crystal & theory & remark & W$_{sep}$ [J m⁻²] \\
\hline
Ti$_2$O$_3$(0001) deposited on FeBO$_3$(10-14) & ML-r²SCAN+rVV10 & this method failed a lab check & 2.16 \\
IrSi(010) deposited on MgS(100) & ML-r²SCAN+rVV10 & this method failed a lab check & 0.92 \\
Pm-3m PrMg(100) on F-43m CdTe(110) & ML-r²SCAN+rVV10 & this method failed a lab check & 1.73 \\
Fe$_2$O$_3$(0001) deposited on Nb$_3$Si(110) & ML-r²SCAN+rVV10 & this method failed a lab check & 4.17 \\